La3V3Zn6Re2 (Pmmm) was studied in ML-r²SCAN, where its lowest plasmon energy ħω_pl equals 13.7 eV.